Estimated by a model fitted to DFT

According to ML-HSE06, Zr on Hf's site next to interstitial Be in polar orthorhombic HfO2 has an energy gain upon Zr_Hf(0) + Be_i(+2) → Zr_Hf–Be_i(+2) of 0.03 eV. According to surrogate HSE06, Mg on Si's site next to interstitial O in α-quartz SiO2 has a binding energy, neutral complex from neutral partners of 2.5 eV. According to ML-predicted HSE06, the As-on-Al substitution directly beside the K interstitial in wurtzite AlN has a fixed-charge binding energy (q = -2) of 2.14 eV. At the ML-HSE06 level, W occupying one Ge site paired with substitutional Zr on the Ge site at nearest-neighbour distance in quartz-type GeO2 shows a binding energy (positive if they attract) (Fermi level at mid-gap) of 0.33 eV. At the surrogate HSE06 level, a selenium atom occupying a silicon site beside gallium on the silicon site in silicon shows a binding energy (positive if they attract) (between neutral defects) of 1.89 eV. According to surrogate HSE06, the Mg_Zr-W_Hf complex in Hf0.5Zr0.5O2 in hafnia's polar orthorhombic form, with Hf and Zr in alternate (001) planes has a binding energy (positive if they attract) (Mg_Zr(-2) + W_Hf(-3) → Mg_Zr–W_Hf(-5)) of -0.66 eV.